Estimates for ideal, clean interfaces

{"formula": "tetragonal MnPd(001) on a cubic YPt₃(100) substrate", "xc": "ML-r2SCAN+rVV10", "interfacial work of separation [J/m²]": 5.17}
{"formula": "C2/m Ni3Sn4(001) on P-4m2 InGaAs2(100) [zincblende (110)]", "xc": "ML-r2SCAN+rVV10", "remark": "this method failed a lab check: work of separation", "interfacial work of separation [J/m²]": 1.24}
{"formula": "Fd-3m ZnGa2O4(100) on P4/nmm SrHCl(001)", "xc": "ML-r2SCAN+rVV10", "interfacial work of separation [J/m²]": 1.04}
{"formula": "WC-type MoP(101̄1) on a β′-NbRu(111) substrate", "xc": "ML-r2SCAN+rVV10", "interfacial work of separation [J/m²]": 4.28}